Estimated by a model fitted to DFT

- Fd-3m MgAl2O4(100) on I4mm Pb2ZrTiO6(110) [perovskite (100)]: ML-predicted r2SCAN+rVV10 interfacial work of separation 2.1 J m⁻²
- film of Ag(111) on MgF2(110): ML-predicted r2SCAN+rVV10 (remark: this method failed a lab check: a work of adhesion's change between two substrates) interfacial work of separation 0.49 J m⁻²
- hexagonal Mg(10-10) with a rutile RuO2(110) overlayer: ML-predicted r2SCAN+rVV10 interfacial work of separation 3.3 J m⁻²
- cubic Laves phase NdPt2(110) with a hexagonal NbAu2(10-11) overlayer: ML-predicted r2SCAN+rVV10 interfacial work of separation 3.17 J m⁻²
- rhombohedral CrBr3(0001) with a cubic HoTl(111) overlayer: ML-predicted r2SCAN+rVV10 (remark: this method failed a lab check: work of separation) interfacial work of separation 1 J m⁻²
- bcc K(110) with a tetragonal Mn2Au(110) overlayer: ML-predicted r2SCAN+rVV10 interfacial work of separation 0.88 J m⁻²
- cubic TiW(110) [bcc (110)] with a hexagonal Ta5N6(0001) overlayer: ML-predicted r2SCAN+rVV10 interfacial work of separation 2.76 J m⁻²
- cubic Cu3Au(110) with a cubic LuPd(100) overlayer: ML-predicted r2SCAN+rVV10 interfacial work of separation 3.5 J m⁻²
- Pm-3m LaCd(110) on R-3 ZnSnF6(01-12): ML-predicted r2SCAN+rVV10 (remark: this method failed a lab check: work of separation) interfacial work of separation 3.56 J m⁻²
- hexagonal Pm(0001) with a tetragonal Cr5B3(112) overlayer: ML-predicted r2SCAN+rVV10 interfacial work of separation 3.67 J m⁻²
- α-Pt2Si(101) with a C40 TaGe2(10-11) overlayer: ML-predicted r2SCAN+rVV10 interfacial work of separation 2.55 J m⁻²
- P63/mmc MgMoN2(0001) on Pnma Ca2GeO4(010): ML-predicted r2SCAN+rVV10 interfacial work of separation 2.24 J m⁻²
- P63/m AcCl3(10-10) on P4/nmm BaHCl(001): ML-predicted r2SCAN+rVV10 interfacial work of separation 0.27 J m⁻²
- WC-type MoP(0001) with an orthorhombic Cu2SnTe3(121) overlayer: ML-predicted r2SCAN+rVV10 interfacial work of separation 2.84 J m⁻²
- tetragonal CdZnTe2(100) [zincblende (110)] with a cubic Pd16S7(110) overlayer: ML-predicted r2SCAN+rVV10 (remark: this method failed a lab check: work of separation) interfacial work of separation 1.47 J m⁻²
- tetragonal Sn(101) with a hexagonal TaB2(10-11) overlayer: ML-predicted r2SCAN+rVV10 interfacial work of separation 1.6 J m⁻²
- P21/m Pt6Si5(001) on R-3m KYS2(0001): ML-predicted r2SCAN+rVV10 (remark: this method failed a lab check: work of separation) interfacial work of separation 0.4 J m⁻²
- D8m V5Si3(101) with a fluorite-type PtIn2(111) overlayer: ML-predicted r2SCAN+rVV10 interfacial work of separation 2.46 J m⁻²
- P21 HfZrO4(001) [ferroelectric hafnia (100)] on F-43m BP(100): ML-predicted r2SCAN+rVV10 interfacial work of separation 2.12 J m⁻²
- monoclinic As2Se3(010) with a trigonal Te(10-10) overlayer: ML-predicted r2SCAN+rVV10 interfacial work of separation 0.32 J m⁻²
- tetragonal BiOI(001) with a fcc Pt(100) overlayer: ML-predicted r2SCAN+rVV10 (remark: this method failed a lab check: work of separation) interfacial work of separation 0.94 J m⁻²
- P6/mmm BaAg5(10-10) on P42/mnm SnO2(101): ML-predicted r2SCAN+rVV10 (remark: this method failed a lab check: work of separation) interfacial work of separation 2.13 J m⁻²
- cubic Laves phase PrPt2(110) with a β′-NbRu(101) overlayer: ML-predicted r2SCAN+rVV10 interfacial work of separation 3.7 J m⁻²
- tetragonal Ba3SiO5(001) with a hexagonal Sr(10-10) overlayer: ML-predicted r2SCAN+rVV10 (remark: this method failed a lab check: work of separation) interfacial work of separation 0.71 J m⁻²
- orthorhombic YSi(010) with a hexagonal NiAs(10-11) overlayer: ML-predicted r2SCAN+rVV10 interfacial work of separation 2.81 J m⁻²
- Fm-3m ZrO2(110) on F-43m CdS(110): ML-predicted r2SCAN+rVV10 interfacial work of separation 0.75 J m⁻²
- I4/mmm Ca4Bi2O(001) on F-43m BeSe(110): ML-predicted r2SCAN+rVV10 interfacial work of separation 0.34 J m⁻²
- orthorhombic BeSiN2(010) with a L12 Ni3Si(100) overlayer: ML-predicted r2SCAN+rVV10 (remark: this method failed a lab check: work of separation) interfacial work of separation 2.9 J m⁻²
- orthorhombic Nb5B6(010) with a cubic MgPd(111) overlayer: ML-predicted r2SCAN+rVV10 interfacial work of separation 3.58 J m⁻²
- film of Ag(111) on Li2CO3(001): ML-predicted r2SCAN+rVV10 (remark: this method failed a lab check: a work of adhesion's change between two substrates) interfacial work of separation 0.42 J m⁻²
- Im-3m Li(100) on Pnma Ca2Ge(001): ML-predicted r2SCAN+rVV10 (remark: this method failed a lab check: work of separation) interfacial work of separation 0.93 J m⁻²
- hexagonal SrAs(10-10) with a cubic RbH(110) overlayer: ML-predicted r2SCAN+rVV10 interfacial work of separation 0.79 J m⁻²